Values estimated by a neural network for real and hypothetical materials (not first-principles results):

Calculations on MgNb4Au5 [P-6m2] with ML-r²SCAN yield a least unscreened plasma energy over polarisations of 3.6 eV.
With ML-r2SCAN+rVV10, we obtain for Mg2Al5Se5 [C2/m] a permittivity at 633 nm (ε1) of 6.
Calculations on Ga4AuN2S [P-6m2] with ML-r²SCAN yield a daylight through a 10 nm film of 57 %.
Calculations on Ag2ZnTiS4 [I-4] with ML-r²SCAN yield a density of 4.4 g/cm³.
Calculations on MgMnS3 [Cmcm] with ML-r2SCAN+U yield a minimum lattice thermal conductivity of 1.0 W/(m K).
With ML-r²SCAN, we obtain for Y2Mg5In6Cu2Ni4 [Pmm2] a sunlight absorbed by an opaque piece of 37 %.
Calculations on RbLiCdClF3 [I4mm] with ML-r²SCAN yield a hole mass (in the ab plane) of 2.1 m_e.
Calculations on tetragonal germanium dioxide (100) covered by A-type neodymium oxide (01-11) with ML-r2SCAN+rVV10 with HSE06 band edges (remark: 4f levels left out) yield a conduction offset (film less substrate) of 3.0 eV.
Calculations on Cu11Nb6O26 [P-1] with ML-r2SCAN+U yield a distance to the next valence band of its spin of 0.02 eV.
With ML-r2SCAN+rVV10, we obtain for Pr6IrTe3Se2 [Pnna] a Poisson ratio of 0.28.
With ML-r2SCAN shifted to the HSE06 gap, we obtain for CoCd2(PO4)2 [P-1] a predicted onset above band gap of 1.00 eV.
Calculations on Y2CuGa8 [P4/mmm] with ML-r²SCAN yield a formation energy with spin-orbit coupling of -0.4 eV/atom.